Surrogate-model predictions

According to ML-HSE06, fluorine at a germanium site next to tellurium replacing a germanium atom in diamond-cubic Ge (Fd-3m) has a stabilization energy of the pair in F_Ge(-1) + Te_Ge(+2) + 2 e⁻ → F_Ge–Te_Ge(-1) of 2.06 eV.
According to ML-estimated HSE06, nitrogen replacing an oxygen atom paired with a sodium atom at an interstitial site in alpha-Al2O3 has a binding energy (positive if they attract) (between neutral defects) of 5.79 eV.
According to ML-HSE06, Hf occupying one O site as a nearest neighbour of Si substituting for Hf in monoclinic HfO2 (P21/c) (remark: shallow levels aren't counted) has a ε(0/-1) referenced to the valence band edge of 4.77 eV.
According to ML-estimated HSE06, B on C's site next to F on Si's site in 4H-SiC (remark: shallow levels aren't counted) has a +1/0 level relative to the VBM of 1.21 eV.
At the ML-r2SCAN level, mobile interstitial Br [+1] in WSe2 (P63/mmc) (bulk 2H) shows a migration enthalpy of 0.92 eV.
At the ML-HSE06 level, a H atom at an interstitial site beside substitutional B on the C sublattice in cubic diamond (C) (remark: shallow levels aren't counted) shows a thermodynamic charge transition level (-1/-2) from the valence band of 5.05 eV.
At the ML-estimated r2SCAN level, Mo(i) carrying total charge +6 in TiO2 (P42/mnm) (rutile) shows a migration enthalpy of 1.3 eV.
At the ML-predicted HSE06 level, Be substituting for In paired with the Cl-on-P substitution at nearest-neighbour distance in zinc-blende InP shows a binding energy with pair and constituents neutral of 1.9 eV.
According to ML-HSE06, the -5 state of Na on the Ga site paired with a Ga vacancy in Ga2O3 (C2/m) (β-phase) has a kinetic barrier to long-range diffusion of 2.02 eV.
At the estimated r2SCAN level, the +1 state of Co atom at an interstitial site in zinc-blende GaP shows a migration enthalpy of 0.66 eV.
According to estimated HSE06, the first-neighbour pair formed by Na substituting for Ga and Mn on the In sublattice in CuAu-I ordered InGaAs2 (P-4m2) (an ordered alloy) has a reaction energy gain for Mn_In(0) + Na_Ga(0) → Mn_In–Na_Ga(0) of 0.34 eV.
At the ML-r2SCAN level, W substituting Ga and migrating via a Ga vacancy, q = -2 in GaAs (zinc-blende) shows a migration barrier of 2.24 eV.